Estimates, from a fitted model

ML-estimated band gap [eV]
Nd4Sb0.06Se2.94O4: 1.9
ZnS0.74Se0.26: 3.2
Rb2 Se2 Zn1: 3.4
Li0.8Na0.2Zn2GaO4: 3.9
Li2 Na1 Sb1 [Fm-3m]: 1.5
Cd2AsF [Fm-3m]: 1.4
In5 Li1 Se12 Sr4: 2.2
CaZrO0.22S2.78: 2.3
Sn0.51Se2AgSb0.49: 0.9
Ag2 Al2 Br8 Sb2 Se3: 2.3
ZnNa2SnS4: 2.6
Ag2 Cd1 S4 Si1: 2.7
GaAs0.48P0.52: 2.0
Dy0.12Tb1.88O3: 4.7
Ag2Ge0.8Ir0.2O3: 1.6
Co1 Na1 O5 V1 Zn1: 2.1
In0.85Al0.15As0.1P0.9: 1.6
Ga1 P2 [C2/c]: 1.2
Hg3 Na2 Se4: 1.5
As1 P1 Zn1 [P43212]: 1.8
EuP0.85As0.15O4: 3.3
Ba3 Bi2 P4 S16: 2.5
Se4Hg3: 0.9
CsMgP3O9: 7.8
BaSc2SiSe6: 1.8
Al1 Li1 O4 Zn2: 4.8
Cs1 Dy1 O3 Zn1: 4.4
Ag1 Ba1 La1 Se3: 2.3
Mo0.69W0.31S1.8O0.2: 1.9
Sr3Sn2.23Bi0.77Se8 [Pnma]: 1.2
CsLaMgS3: 3.7
CsTb5.4Bi3.6Cd4Se18: 1.3